formula  symmetry  functional  lowest plasma frequency ωp [eV]
Cr2Ti5Ni6  R-3m  ML-r²SCAN  1.71
BaFe5NiP13  Cm  ML-r²SCAN  0.78
YbCdGe  P-62m  ML-r²SCAN  0.86
Rh3Ni2Ge3  C2/m  ML-r²SCAN  2.77
YTi2In4  I4/mmm  ML-r²SCAN  2.38
VW4Cu3  Immm  ML-r²SCAN  3.11
TePtSb4  P2_1/c  ML-r²SCAN  1.70
MgAuGa2  Pnma  ML-r²SCAN  4.06
Zr3VMo4  Immm  ML-r²SCAN  4.04
SrRuSi3  C2/m  ML-r²SCAN  2.06
CuP2TeSe2  Cmc2_1  ML-r2SCAN+rVV10  0.88
Pt5InGe2  Immm  ML-r²SCAN  3.67
Ca5Al5P  P-6m2  ML-r²SCAN  1.28
Ca2Ag3F8  C2/m  ML-r²SCAN  0.26
Co12CuAu3  Amm2  ML-r²SCAN  5.30
TiPd8Zn7  P4/mmm  ML-r²SCAN  3.38